ML-r2SCAN gives GdErMg6CoIr [R3m] a 450 nm reflectance of 55.0 %.
ML-r2SCAN predicts that Ta6Au [R-3] has a 450 nm reflectance of 52.6 %.
ML-r2SCAN gives Mg4PtSn [C2/c] a 450 nm reflectance of 64.3 %.
ML-r2SCAN predicts that Al11Fe6Sn3Rh4 [Amm2] has a 450 nm reflectance of 47.2 %.
ML-r2SCAN predicts that Ni4As3Se5 [R3] has a 450 nm reflectance of 52.3 %.
ML-r2SCAN predicts that Se2Pd2Mg15 [R-3m] has a 450 nm reflectance of 69.5 %.
ML-r2SCAN predicts that Zr2W2Al [P4/mbm] has a 450 nm reflectance of 55.1 %.
ML-r2SCAN predicts that Mo2Al3Pt2 [C2/m] has a 450 nm reflectance of 50.6 %.
ML-r2SCAN+rVV10 predicts that Sc4SnSb2Se [P2/m] has a 450 nm reflectance of 42.2 %.
ML-r2SCAN+rVV10 gives Sc3Te2Se2 [C2/m] a 450 nm reflectance of 34.8 %.
ML-r2SCAN gives Ta5VC6 [P6/mmm] a 450 nm reflectance of 44.8 %.
ML-r2SCAN+rVV10 gives La4AsPTe2 [P2/m] a 450 nm reflectance of 29.9 %.
ML-r2SCAN+rVV10 gives Y3SbS2 [P-3m1] a 450 nm reflectance of 26.8 %.
ML-r2SCAN gives Ho3ReB7 [Cmcm] a 450 nm reflectance of 40.1 %.
ML-r2SCAN predicts that MgHfSn4 [Cmcm] has a 450 nm reflectance of 64.9 %.
ML-r2SCAN gives Pt2PdAl [P4/mbm] a 450 nm reflectance of 59.7 %.
ML-r2SCAN gives SrPt3Ga4 [P4/mmm] a 450 nm reflectance of 52.0 %.
ML-r2SCAN predicts that Ac2Pt9Al16 [Immm] has a 450 nm reflectance of 44.6 %.
ML-r2SCAN predicts that Pr6Pt4Sn3 [P4/nmm] has a 450 nm reflectance of 46.3 %.
ML-r2SCAN gives SrIn3Ni4Sn8S4 [C2/m] a 450 nm reflectance of 53.0 %.
ML-r2SCAN+rVV10 gives Sb3Rh4 [R-3m] a 450 nm reflectance of 48.8 %.
ML-r2SCAN gives Mg3TiNi4 [P4/mmm] a 450 nm reflectance of 51.1 %.
ML-r2SCAN predicts that Mg13W16 [R3m] has a 450 nm reflectance of 56.3 %.
ML-r2SCAN+rVV10 gives Sr2CuBiN [P4/mmm] a 450 nm reflectance of 35.8 %.